Estimates, from a fitted model

# ML-estimated thermal conductivity [W/(m K)]; ML-estimated Young's modulus E [GPa]
Tb3PO7, 1.91, 170
Cr$_{1.32}$CuSi$_{0.68}$S$_{4}$, 1.21, 100
Cs$_{5.7}$Rb$_{0.3}$Bi$_{4}$O$_{9}$, 0.68, 29
Mn3FeO5 (P2/m), 5.01, 130
Ga$_{0.2}$Mg$_{1.8}$Ge (Fm$\bar{3}$m), 3.08, 100
CrHO, 7.2, 130
Zr3As4 (P31c), 3.18, 150
Dy$_{2}$SO$_{6}$, 3.50, 130
GdNaTi2O6, 1.95, 230
Ga2CoSe2S2, 3.73, 61
Si$_{2}$Ru (P6$_{2}$22), 14.9, 280
Co$_{5}$Y$_{3}$O$_{12}$, 7.7, 230
LaKGe2O6, 2.17, 100
TlSmS$_{2}$, 1.20, 64
Ba3ZrW2O11, 1.49, 120
PS2, 4.19, 22
Sr3Ru1.5Ir0.5O7, 2.11, 150
Al$_{3}$ScB$_{4}$O$_{12}$, 9.1, 260
Mg3Sc6In2Si2S19, 1.62, 75
YKGe, 1.96, 51
AsAuS$_{4}$, 3.21, 24
Co$_{3}$Rb$_{2}$Se$_{4}$ (Ibam), 1.56, 34
AgNdTeO, 1.53, 78
Cd$_{0.6}$Cu$_{1.32}$O$_{0.9}$N$_{0.18}$, 1.55, 77